Estimated by a model fitted to DFT

| formula | method | remark | ideal work of separation [J/m2] |
|---|---|---|---|
| Fd-3m Bi2Ru2O7(111) on R-3m RbTbSe2(0001) | ML-r2SCAN+rVV10 | this method failed a lab check: work of separation | 0.5 |
| tetragonal Ti2N(110)/orthorhombic HfSi2(001) | ML-r2SCAN+rVV10 | - | 3.96 |
| Fm-3m Co2MnAl(111) on P63/mmc Mo2GaC(0001) | ML-r2SCAN+rVV10 | - | 5.07 |
| R-3m B13C2(01-15) on P-6m2 WC(10-11) | ML-r2SCAN+rVV10 | - | 3.85 |
| orthorhombic CaTi2O4(001)/W5Si3-type V5Si3(100) | ML-r2SCAN+rVV10 | - | 2.47 |
| hexagonal close-packed Os(0001)/hexagonal MoP(10-10) | ML-r2SCAN+rVV10 | - | 3.96 |
| Cmmm Nb5B6(010) on Pnma Ni2Si(100) | ML-r2SCAN+rVV10 | - | 5.1 |
| tetragonal Mo2N(101)/cubic Nb3Pt(110) | ML-r2SCAN+rVV10 | - | 5.22 |